Surrogate-model predictions

{"compound": "Si", "system": "substitutional boron paired with substitutional arsenic", "method": "ML-estimated hybrid DFT (HSE06)", "binding energy E_b (> 0 is attractive) for E_F = E_v + E_g/2 [eV]": 0.37}